Surrogate-model predictions

{"compound": "β-W(110)/cubic ScAl3(111) junction", "method": "ML-predicted r²SCAN+rVV10", "work of separation W_sep [J/m^2]": 3.99}
{"compound": "hexagonal Co(10-11)/L10 MnPt(101) junction", "method": "ML-predicted r²SCAN+rVV10", "work of separation W_sep [J/m^2]": 4.06}
{"compound": "cubic LuRh2(110)/C-type Gd2O3(110) junction", "method": "ML-predicted r²SCAN+rVV10", "remark": "this method failed a lab check: work of separation", "work of separation W_sep [J/m^2]": 2.07}
{"compound": "fcc Cu(100)/cubic Cs2PtCl6(100) junction", "method": "ML-predicted r²SCAN+rVV10", "remark": "this method failed a lab check: work of separation", "work of separation W_sep [J/m^2]": 0.28}
{"compound": "bcc K(111)/cubic Nb3Sn(100) junction", "method": "ML-predicted r²SCAN+rVV10", "work of separation W_sep [J/m^2]": 1.04}
{"compound": "P-6m2 NbN(10-10) on I4/mcm BaTe2(100)", "method": "ML-predicted r²SCAN+rVV10", "remark": "this method failed a lab check: work of separation", "work of separation W_sep [J/m^2]": 0.64}
{"compound": "α-W(100)/orthorhombic In4Te3(010) junction", "method": "ML-predicted r²SCAN+rVV10", "remark": "this method failed a lab check: work of separation", "work of separation W_sep [J/m^2]": 1.62}
{"compound": "Mg-terminated KMgF3(001) (cubic perovskite type)–Os(0001) interface", "method": "ML-predicted r²SCAN+rVV10", "remark": "this method failed a lab check: a work of adhesion's change between two substrates", "work of separation W_sep [J/m^2]": 0.59}